Output of a DFT surrogate for known or invented materials (not first-principles results)

Task: estimate the ML model of a dielectric-dependent hybrid + spin-orbit coupling result for KNb0.75Sb0.25O3/SrHfO3 on K0.5Na0.5TaO3(001) (remark: this method failed a lab check).
Answer: hole barrier from the first layer into the second 0.06 eV

Q: What does ML-HSE06 + spin-orbit coupling give for the In0.625Al0.375As0.9375Sb0.0625/InP1−xSbx (x = 0.3125) interface on InAs(001) (remark: this method failed a lab check)?
A: The electron barrier from the first layer into the second is -0.04 eV.

Task: estimate the ML-r²SCAN with HSE06's shift result for amorphous As19Sb44Te37 (remark: a learned potential made the glass; this method failed a lab check).
Answer: predicted Tauc gap 0.43 eV

Q: What does ML-r2SCAN give for a-Hf0.36Ti0.33B0.31O1.123N0.481 (remark: a learned potential made the glass)?
A: The static dielectric constant is 19.4.

Q: What does ML-r2SCAN give for ZrW2/GaP(110)?
A: The interface energy is 0.08 J/m².

Q: What does ML-r²SCAN+rVV10 with HSE06 band edges give for a film of Cu(111) (Fm-3m) on NdN(100) (Fm-3m) (remark: this method failed a lab check; 4f levels left out)?
A: The electron barrier is -0.33 eV.

Q: What does ML-HSE06 give for interstitial Li in In(SeO3)(OLi) [P-1] (remark: further charges may be stable)?
A: The transition level above valence band (+1/0) is 3.78 eV.

Q: What does ML-r2SCAN give for the (01-12) surface of BaSr3Mg8 [R3c]?
A: The surface energy is 0.60 J/m².